A fitted model's guesses for known or invented materials:

We ran ML-DFT (r2SCAN) on the Al/InGaP2(110) interface and found that its interface energy E_int is 0.39 J/m^2.